Provenance: each value below was estimated by a machine-learned model emulating the named method, and none was calculated or measured. Some random noise has been added.

Next is a single S interstitial attached to the vacancy-dopant cluster CV in Ge, where ML-HSE06 puts the capture energy (drop in energy on adding one neutral interstitial to the neutral cluster) at about 3.68 eV.
We report the ML-HSE06 defect-defect binding energy for one Bi atom in place of a host O atom directly beside one vanadium atom in an interstitial position in Cu2O (Pn-3m) (remark: all defects neutral) as 1.8 eV.
Property: association energy (energy released on pairing, with all species neutral); system: the C_i defect paired with the C_i defect at nearest-neighbour distance in rock-salt MgO; ML-HSE06 value: 3.60 eV.
For an interstitial O atom trapped by a cluster of one Sb substituted next to a vacancy in Si (Fd-3m) (remark: all defects neutral), the ML-HSE06 incremental interstitial binding energy is 2.28 eV.
ML-HSE06 | the defect in Si (Fd-3m) made by adding an interstitial Ni atom to a vacant site bordered by four Sb in substitutional positions (remark: all defects neutral) | stepwise interstitial binding energy | 1.5 eV
Density functional theory with ML-r2SCAN puts the segregation energy (final minus initial energy as the dopant leaves the semiconductor interior for the best interface site) for interstitial Mn at the interface of amorphous Hf0.7Al0.3O1.59N0.18 on SiGe(001) (remark: an idealized interface; a learned potential made the glass) at about -0.7 eV.
The ML-r2SCAN number for the segregation energy (energy change on moving the dopant from inside the semiconductor to its most stable interface site) of an extra Mo atom between lattice sites located at the Si(111)/WP2 boundary (remark: an idealized interface) is about -2.48 eV.
Note on the As-on-Si substitution placed at the TaB-on-SiGe(110) interface (remark: an idealized interface): bulk-to-interface transfer energy (dopant energy at the best interface site minus that in the semiconductor) with ML-r2SCAN is about -0.8 eV.
Our ML-HSE06 estimate of the pair binding energy (energy of the isolated neutral defects minus that of the neutral pair) for a pair of adjacent defects in α-Al2O3 comprising one Mn atom in an interstitial position and an extra Cu atom between lattice sites is 0.1 eV.
Within the ML-r2SCAN approximation, the bulk-to-interface transfer energy (dopant energy at the best interface site minus that in the semiconductor) for C49-TiSi2 on SiGe(110) with an extra Co atom between lattice sites at the interface (remark: an idealized interface) takes the value -2.7 eV.
Density functional theory with ML-HSE06 puts the defect-pair binding energy (all species neutral, positive for attraction) for the 1NN complex of C on the Ge sublattice with the Pt interstitial in germanium at about 0.18 eV.
